Neural-network predictions for known or invented materials:

Q: What does ML-r2SCAN+rVV10 with HSE06 band edges give for a rhombohedral CuAlO₂ (01-12)/CoAl₂O₄ (110) junction?
A: The valence offset (film less substrate) is 0.88 eV.